All results below come from a machine-learned surrogate that estimates what the named method would give; none is a calculation or measurement. Some random noise has been added.

In estimated HSE06, the defect binding energy (pair and separate parts all uncharged, positive means bound) associated with Cr on the In sublattice and the vanadium-on-In substitution on neighbouring sites in InGaZnO4 is about 0.3 eV.
The pairwise binding energy obtained with estimated HSE06 for the 1NN complex of one Ga atom in place of a host Ge atom with a single Na atom replacing Si in SiGe (F-43m) (remark: all defects neutral) is 1.2 eV.
Based on estimated r2SCAN+rVV10, the relaxed adhesion energy (work per area to split the interface, minimized over which surface keeps the impurity) for the RuAl(110)/rhenium diboride-type ReB2(10-10) interface with 3.7e14 atoms/cm² of C (remark: this method has passed no lab check, and failed one on pairs that react) is estimated at 4.12 J/m².
At the estimated r2SCAN+rVV10 level, the work of separation after relaxation for Ru(0001) on Ta2C(01-12) (anti-CdI2 structure) with 7.7 atoms of Cr per square nanometre trapped beneath the film (remark: this method has passed no lab check, and failed one on pairs that react) is 5.7 J/m2.
Density functional theory with estimated r2SCAN+rVV10 puts the work of separation (relaxed, with the impurity staying on whichever surface gives the lower energy) for the interface between Bi(0001) and Al-ended 211 MAX-type V2AlC(0001) containing 1.57 ML of B (remark: this method has passed no lab check, and failed one on pairs that react) at 0.5 J/m2.
The predicted relaxed work of adhesion for an interface holding C impurities at 6.7e14 cm⁻² between In(101) and Nb-ended NbB2(0001) (aluminium diboride structure) (remark: this method has passed no lab check, and failed one on pairs that react), using estimated r2SCAN+rVV10, is 2.7 J/m².
With estimated HSE06, the binding energy (neutral pair relative to its separate neutral parts, positive if bound) for zinc-blende ZnSe with As at a site normally held by Zn sitting right next to the Au-on-Zn substitution is 2.4 eV.
At the estimated r2SCAN level, the dopant segregation energy (best interface site relative to the semiconductor interior, negative if the interface is preferred) for a substitutional B atom at the plane of contact between Sc (hcp) and SiGe(001) (remark: an idealized interface) is -1.1 eV.
If estimated HSE06 is used for the NSe3V complex in Si, the resulting total binding energy (fully separated minus clustered, neutral charge states throughout) is 10.51 eV.
This section concerns an added Fe atom on top of the layer with a single B adatom as its nearest neighbour in monolayer MoS2 (remark: all defects neutral), whose pairwise binding energy in estimated HSE06 is 1.84 eV.
Note that the estimated r2SCAN relaxed adhesion energy (work per area to split the interface, minimized over which surface keeps the impurity) for In(101) on NbB(010) (CrB structure) with 4.4 Cl atoms per square nanometre between them (remark: not checked against measurements) is 1.1 J/m2.
Next is fluorite-type SrF2(111) coated with Ni(001), with an amount of S equivalent to 1/4 ML at the boundary (remark: this method failed a lab check: a work of adhesion's change between two substrates), where estimated r2SCAN+rVV10 puts the relaxed separation work (lower of the values for leaving the impurity on the film or on the substrate) at 0.14 J/m2.
